Machine-learning estimates, not calculations

film of β-WP2(021) on tetragonal Ta3B2(110) / ML-r²SCAN+rVV10 / W_sep: 4 J m-2
film of D022 NbGa3(001) on cubic calcium sulfide (100) / ML-r²SCAN+rVV10 (remark: this method failed a lab check: work of separation) / W_sep: 0.7 J m-2
film of L12 ThRh3(100) on tetragonal tantalum dioxide (110) / ML-r²SCAN+rVV10 / W_sep: 2.4 J m-2
film of tetragonal strontium disulfide (001) on tetragonal Cs2HgO2(001) / ML-r²SCAN+rVV10 / W_sep: 0.3 J m-2
P-31m CdAs2O6(10-12) on Cmcm InBr(110) / ML-r²SCAN+rVV10 / W_sep: 0.7 J m-2
film of cubic TmAu(110) on tetragonal Ta2Ni(110) / ML-r²SCAN+rVV10 / W_sep: 3.5 J m-2
R3m KNO3(11-20) on P-3m1 Sm2O2S(0001) / ML-r²SCAN+rVV10 / W_sep: 0.7 J m-2
film of cubic Co2MnSi(110) on orthorhombic SRO(100) / ML-r²SCAN+rVV10 / W_sep: 2.5 J m-2
Cmcm ZrSi2(010) on R-3c LaCuO3(11-20) / ML-r²SCAN+rVV10 / W_sep: 4.7 J m-2
P63/mmc Mo2GaC(0001) on I-42m Cu2WS4(001) / ML-r²SCAN+rVV10 (remark: this method failed a lab check: work of separation) / W_sep: 2.2 J m-2
molybdenum(110) on PtCoO2(01−12) / ML-r²SCAN+rVV10 (remark: this method has passed no lab check, and failed one on pairs that react) / W_sep: 3.9 J m-2
film of hexagonal lithium peroxide (0001) on orthorhombic potassium cuprate(III) (110) / ML-r²SCAN+rVV10 / W_sep: 1.4 J m-2
film of monoclinic Co2Al9(001) on tetragonal trinickel phosphide (100) / ML-r²SCAN+rVV10 / W_sep: 3.5 J m-2
film of NiAs-type rhodium monotelluride (10-10) on hexagonal InGaO3(11-20) / ML-r²SCAN+rVV10 (remark: this method failed a lab check: work of separation) / W_sep: 0.6 J m-2
film of trigonal platinum diselenide (0001) on antifluorite sodium oxide (111) / ML-r²SCAN+rVV10 (remark: this method failed a lab check: work of separation) / W_sep: 0.5 J m-2
film of delafossite PtCoO2(0001) on tetragonal pentaniobium trisilicide (101) / ML-r²SCAN+rVV10 / W_sep: 6.3 J m-2